material=SrDy2Si3O10, property=ML-estimated volume per atom, value=12.87 Å³

Subject: VSnS3F ML-estimated volume per atom V₀
Hi, the value is 19.8 Å³/atom.

K2Lu2TeFe2O10? ML-estimated volume per atom is 13.2 Å³.

The ML-estimated average volume per atom of NiTi(PO4)2 is 11.38 Å^3.

SnPd2Rh is characterized by a room-temperature ML-estimated average volume per atom of 15.50 Å³.

Figure 3. Structure of ErMn4B, whose ML-estimated average atomic volume is 13.15 Å³.

What's the ML-estimated volume per atom of YCdGa3Rh? It's 17.7 Å³.

Assume the ML-estimated volume per atom of CdAg10Sn2Te4Se6 is 24.5 Å³.

HoAlPd3 (RT): ML-estimated atomic volume Ω = 15.8 Å³

The ML-estimated mean atomic volume of Ba3ScBr3F6 is roughly 21.3 Å³ per atom.

> what's the room-temperature ML-estimated average atomic volume of Ag4Cd3Rb6Se11Te?
29 Å³

The ML-estimated atomic volume Ω of LiCr2ScH4O10 is 10.86 Å³.